All values below are estimates from a machine-learned model of what the named method would give, not calculations or measurements. Some random noise has been added.

With the ML-estimated r2SCAN+rVV10 functional, the impurity-modified work of separation for Cu(001) on WC-ended W2C(110) (ζ-Fe2N structure) with S at a coverage of 0.17 ML where the two meet (remark: this method has passed no lab check, and failed one on pairs that react) works out to 2.6 J/m2.
We report the ML-estimated HSE06 neutral binding energy (referenced to the two isolated neutral defects, positive if pairing is favoured) for a substitutional In atom directly beside Mo on a host lattice site in Si (Fd-3m) as about 0.27 eV.
The value we adopt for the ML-estimated HSE06 capture energy (drop in energy on adding one neutral interstitial to the neutral cluster) of silicon containing a single Zr interstitial attached to the vacancy-centred Sb3V cluster is about 1.7 eV.
ML-estimated HSE06 puts the neutral complex binding energy for a single Te atom replacing O adjacent to Ni at an interstitial site in θ-Al2O3 at 0.4 eV.
ML-estimated r2SCAN | the Zn-on-Si substitution at the interface between Sr5Si3 and SiGe(001) (remark: an idealized interface) | solute segregation energy (energy with the dopant at its preferred interface site less that with it in the semiconductor) | -1.3 eV
